Provenance: each value below was estimated by a machine-learned model emulating the named method, and none was calculated or measured. Some random noise has been added.

The entry for substitutional arsenic on the Si site placed at the Ni3Ge-on-Si(110) interface (remark: an idealized interface) records the ML-DFT (r2SCAN) interfacial segregation energy as -0.6 eV.
For the dopant segregation energy (positive if the dopant prefers the semiconductor interior to every interface site) for Ni5Ga3 (relaxed from COD 1523251) on Si(111) with interstitial silver at the interface (remark: an idealized interface), the ML-DFT (r2SCAN) value is -2.2 eV.
For a system consisting of the nickel interstitial at the Ge(001) face beneath a layer of a-Tm0.9Zn0.1O1.45 (remark: an idealized interface; a learned potential made the glass), the ML-DFT (r2SCAN) interface segregation energy (referenced to the dopant inside the semiconductor, negative if the best interface site attracts it) is -2.11 eV.
Note that the ML-DFT (r2SCAN) dopant segregation energy (positive if the dopant prefers the semiconductor interior to every interface site) for sulfur at an interstitial site at the boundary between Si(001) and a film of Rh2Ge (Co2Si type) (remark: an idealized interface) is -2.1 eV.
As for one nitrogen atom in place of a host Si atom at the interface of Y3Si5 on SiGe(001) (remark: an idealized interface), the segregation energy with ML-DFT (r2SCAN) comes out at about -2.9 eV.
When an interface between ZrCr2 (relaxed from COD 1524738) and Si(001) containing the zinc-on-Si substitution (remark: an idealized interface) is treated with ML-DFT (r2SCAN), the interfacial dopant segregation energy is -2.5 eV.
The value we adopt for the ML-DFT (r2SCAN) solute segregation energy (energy with the dopant at its preferred interface site less that with it in the semiconductor) of a substitutional antimony atom at the Ge(001) face beneath a layer of Ni3Ge (Cu3Au type) (remark: an idealized interface) is about -1.1 eV.
In this work, the segregation energy (best interface site versus semiconductor bulk, negative values favour pile-up) for an extra hafnium atom between lattice sites at the junction of CaAl2 and Si(001) (remark: an idealized interface) at the ML-DFT (r2SCAN) level is about -2.84 eV.
The ML-DFT (r2SCAN) number for the interfacial dopant segregation energy of the TiSi2/Ge(001) interface with interstitial silver (remark: an idealized interface) is -2.3 eV.
Density functional theory with ML-DFT (r2SCAN) puts the minimum segregation energy (interface minus semiconductor interior, at the most favourable site) for ScRh on Si(001) with one gold atom in an interstitial position at the interface (remark: an idealized interface) at about -2.54 eV.
